- LaFe [Pnma]: ML-r2SCAN ρλ along the worst axis 51 ×10⁻¹⁶ Ω m²
- Zn$_{2}$Ru$_{4}$Sr$_{3}$ [P-1, No. 2]: ML-r2SCAN ρλ along the worst axis 85 ×10⁻¹⁶ Ω m²
- Pd5Ir3 [C2/c]: ML-r2SCAN ρλ along the worst axis 9.6 ×10⁻¹⁶ Ω m²
- Au2RhPd [P4/mmm]: ML-r2SCAN ρλ along the worst axis 12.3 ×10⁻¹⁶ Ω m²
- Mn9DySi2 [I41/amd, No. 141]: ML-r2SCAN ρλ along the worst axis 51 ×10⁻¹⁶ Ω m²
- AlAg$_{3}$Ba$_{2}$B$_{4}$ [P-4m2, No. 115]: ML-r2SCAN ρλ along the worst axis 55 ×10⁻¹⁶ Ω m²
- Mg2Nb3P [P63/mmc]: ML-r2SCAN ρλ along the worst axis 21.5 ×10⁻¹⁶ Ω m²
- Rh9Cu2Au [P4/mmm]: ML-r2SCAN ρλ along the worst axis 8.7 ×10⁻¹⁶ Ω m²
- ordered Cd$_{0.25}$Hg$_{0.75}$SnSe [Fmmm, No. 69]: ML-r2SCAN+rVV10 ρλ along the worst axis 77 ×10⁻¹⁶ Ω m²
- CrFe13Si4Pt [P21]: ML-r2SCAN ρλ along the worst axis 22.9 ×10⁻¹⁶ Ω m²
- Cu$_{3}$Co$_{2}$Tm$_{10}$Ge$_{10}$ [Cm, No. 8]: ML-r2SCAN ρλ along the worst axis 85 ×10⁻¹⁶ Ω m²
- CaAuZnSn2 [I-4m2]: ML-r2SCAN ρλ along the worst axis 27.8 ×10⁻¹⁶ Ω m²
- Pt$_{9}$ZrMg$_{2}$ [P4/mmm, No. 123]: ML-r2SCAN ρλ along the worst axis 13.7 ×10⁻¹⁶ Ω m²
- Ga$_{2}$Pt$_{8}$Si [Ima2, No. 46]: ML-r2SCAN ρλ along the worst axis 23.5 ×10⁻¹⁶ Ω m²
- AlPt$_{9}$Ti$_{2}$ [P4/mmm, No. 123]: ML-r2SCAN ρλ along the worst axis 30.9 ×10⁻¹⁶ Ω m²
- MoRh5 [P-62m]: ML-r2SCAN ρλ along the worst axis 9.6 ×10⁻¹⁶ Ω m²
- V5As4 [I4/m]: ML-r2SCAN ρλ along the worst axis 52 ×10⁻¹⁶ Ω m²
- NdThSiNi [Pnma, No. 62]: ML-r2SCAN ρλ along the worst axis 44.9 ×10⁻¹⁶ Ω m²
- LaSb$_{2}$ [P6/mmm, No. 191]: ML-r2SCAN ρλ along the worst axis 34.0 ×10⁻¹⁶ Ω m²
- Ga$_{3}$Co$_{4}$Cr [R32, No. 155]: ML-r2SCAN ρλ along the worst axis 33.8 ×10⁻¹⁶ Ω m²
- IrRh$_{3}$Nb$_{12}$ [Pmmm, No. 47]: ML-r2SCAN ρλ along the worst axis 17.4 ×10⁻¹⁶ Ω m²
- BiPt$_{2}$Pd$_{9}$ [P4/mmm, No. 123]: ML-r2SCAN ρλ along the worst axis 15.8 ×10⁻¹⁶ Ω m²
- AlZr$_{4}$Ge$_{7}$ [I-4m2, No. 119]: ML-r2SCAN ρλ along the worst axis 92 ×10⁻¹⁶ Ω m²
- NiSc$_{3}$TeS$_{7}$ [P4$_{2}$/m, No. 84]: ML-r2SCAN ρλ along the worst axis 300 ×10⁻¹⁶ Ω m²